Surrogate-model predictions

ML-r²SCAN gives Co_i migration in monoclinic HfO2 (q=+1) a migration barrier of 3.01 eV.
estimated HSE06 predicts that Al on Si's site next to F on C's site in 4H-SiC [P63mc] has a binding energy Eb (Fermi energy at the conduction band edge, > 0 is attractive) of 0.99 eV.